{"compound": "Ni3Te4Mo7P", "space_group": "No. 166", "method": "ML-r2SCAN", "resistivity ρ at 300 K [μΩ·cm]": 177}
{"compound": "W3PtY2Cs2", "space_group": "No. 35", "method": "ML-PBEsol+SOC", "resistivity ρ at 300 K [μΩ·cm]": 60}
{"compound": "Sr3PtGa2", "space_group": "Pnma", "method": "ML-r2SCAN", "resistivity ρ at 300 K [μΩ·cm]": 114}
{"compound": "Hg4PbBi3", "space_group": "I4/mmm", "method": "ML-r2SCAN", "resistivity ρ at 300 K [μΩ·cm]": 50}
{"compound": "YGaIr2", "space_group": "Imm2", "method": "ML-PBEsol+SOC", "resistivity ρ at 300 K [μΩ·cm]": 41.0}
{"compound": "RuY5S4", "space_group": "No. 212", "method": "ML-r2SCAN", "resistivity ρ at 300 K [μΩ·cm]": 104}
{"compound": "Ga2CoW", "space_group": "No. 97", "method": "ML-PBEsol+SOC", "resistivity ρ at 300 K [μΩ·cm]": 43.4}
{"compound": "Ti5In4B10C", "space_group": "Cmmm", "method": "ML-r2SCAN", "resistivity ρ at 300 K [μΩ·cm]": 20.9}
{"compound": "RhPt5Zn6", "space_group": "Pm", "method": "ML-r2SCAN", "resistivity ρ at 300 K [μΩ·cm]": 5.0}
{"compound": "Co2Cr5Nb4N7", "space_group": "No. 227", "method": "ML-PBEsol", "resistivity ρ at 300 K [μΩ·cm]": 107}
{"compound": "Zr6Ta5N", "space_group": "C2/m", "method": "ML-r2SCAN", "resistivity ρ at 300 K [μΩ·cm]": 109}
{"compound": "In10Sc2Y3La9", "space_group": "No. 162", "method": "ML-r2SCAN", "resistivity ρ at 300 K [μΩ·cm]": 152}
{"compound": "GaPtSr2", "space_group": "No. 160", "method": "ML-PBEsol", "resistivity ρ at 300 K [μΩ·cm]": 31.9}
{"compound": "Hf3Fe", "space_group": "Cmcm", "method": "ML-PBEsol", "resistivity ρ at 300 K [μΩ·cm]": 108}
{"compound": "Pd3Mo4Ni5Fe2Ta24", "space_group": "No. 194", "method": "ML-PBEsol+SOC", "resistivity ρ at 300 K [μΩ·cm]": 132}
{"compound": "Ru4Nb3Mg", "space_group": "No. 139", "method": "ML-r2SCAN", "resistivity ρ at 300 K [μΩ·cm]": 57}
{"compound": "CaAl2Sn14", "space_group": "F-43m", "method": "ML-r2SCAN", "resistivity ρ at 300 K [μΩ·cm]": 96}
{"compound": "InHg3Li6", "space_group": "No. 11", "method": "ML-PBEsol+SOC", "resistivity ρ at 300 K [μΩ·cm]": 28.8}
{"compound": "SnCuPtPd", "space_group": "No. 216", "method": "ML-r2SCAN", "resistivity ρ at 300 K [μΩ·cm]": 10.3}
{"compound": "NdLa10Ge2Sb7", "space_group": "No. 193", "method": "ML-PBEsol+SOC", "resistivity ρ at 300 K [μΩ·cm]": 100}
{"compound": "Hg3In8Tl4", "space_group": "No. 166", "method": "ML-r2SCAN", "resistivity ρ at 300 K [μΩ·cm]": 42.4}
{"compound": "AlHoB4", "space_group": "No. 191", "method": "ML-r2SCAN", "resistivity ρ at 300 K [μΩ·cm]": 11.6}
{"compound": "AlBe4Zr", "space_group": "No. 187", "method": "ML-r2SCAN", "resistivity ρ at 300 K [μΩ·cm]": 17.3}
{"compound": "Zn11FeHf", "space_group": "No. 12", "method": "ML-PBEsol", "resistivity ρ at 300 K [μΩ·cm]": 43.7}
{"compound": "CdPtMg4", "space_group": "No. 26", "method": "ML-r2SCAN", "resistivity ρ at 300 K [μΩ·cm]": 9.8}
{"compound": "RuAuSn", "space_group": "F-43m", "method": "ML-PBEsol", "resistivity ρ at 300 K [μΩ·cm]": 19.1}
{"compound": "Y2TeSe", "space_group": "R3m", "method": "ML-r2SCAN", "resistivity ρ at 300 K [μΩ·cm]": 66}
{"compound": "SnCoMn", "space_group": "No. 189", "method": "ML-PBEsol", "resistivity ρ at 300 K [μΩ·cm]": 42.8}
{"compound": "YU", "space_group": "Fm-3m", "method": "ML-PBEsol+SOC", "resistivity ρ at 300 K [μΩ·cm]": 53}
{"compound": "Al2Si", "space_group": "No. 140", "method": "ML-r2SCAN", "resistivity ρ at 300 K [μΩ·cm]": 6.1}
{"compound": "Zn2Pd5Fe", "space_group": "No. 55", "method": "ML-r2SCAN", "resistivity ρ at 300 K [μΩ·cm]": 12.4}
{"compound": "Sn4Pd4Ca3", "space_group": "No. 217", "method": "ML-PBEsol+SOC", "resistivity ρ at 300 K [μΩ·cm]": 62}